compound	symmetry	functional	remark	result
Ge16H11ClN2OS2	P21/m	ML-HSE06	-	estimated band gap 1.7 eV
ZrRu2RhSi	P4/mmm	ML-HSE06	-	estimated band gap 0.0 eV
amorphous Zn0.39As0.25Te0.23Se0.13	-	ML-r²SCAN	a learned potential made the glass	static dielectric constant 16
V4W4Mo3	C2/m	ML-r²SCAN	-	plasma frequency 6.0 eV